We used a machine-learned model to estimate what the named method would give for every value below; these are not calculations or measurements. Some random noise has been added.

As for substitutional gallium on the Si site at the boundary between SiGe (110) and a film of trinickel boride (remark: an idealized interface), the segregation energy (dopant energy at the best interface site minus that inside the semiconductor) with ML-estimated r2SCAN meta-GGA comes out at -0.3 eV.
What does ML-estimated r²SCAN+rVV10 give for the work of separation after relaxation of α-MoB-structured tungsten monoboride (112) coated with titanium nitride (001), with sulfur at a dose of 1.0e15 cm^-2 at the boundary (remark: this method has passed no lab check, and failed one on pairs that react)? 1.0 J/m2.
[ML-estimated HSE06 hybrid DFT] The E_bind (neutral defects, > 0 is attractive) for interstitial H next to interstitial Zn in monoclinic ZrO2 (P21/c) is about 0.5 eV.
The ML-estimated r²SCAN+rVV10 result for the relaxed work of separation of the CuAu (101)/zirconia (001) (tetragonal zirconia type) boundary decorated with 11.6 atoms of boron per square nanometre (remark: this method failed a lab check: a work of adhesion's change between two substrates) is 1.6 J/m2.
Estimated E_bind (neutral pair from neutral constituents, positive if bound) for Na(i)-Ag(i) in Cu2O (Pn-3m) (ML-estimated HSE06 hybrid DFT): 1.4 eV.
In ML-estimated r2SCAN meta-GGA, the segregation energy (energy change on moving the dopant from inside the semiconductor to its most stable interface site) associated with a single sulfur atom replacing Si at the interface that SiGe (001) forms with Gd₃Si₅ (remark: an idealized interface) is -5.0 eV.
What does ML-estimated r2SCAN meta-GGA give for the interface segregation energy (referenced to the dopant inside the semiconductor, negative if the best interface site attracts it) of the cadmium/silicon (001) heterointerface hosting copper at an interstitial site (remark: an idealized interface)? -1.19 eV.
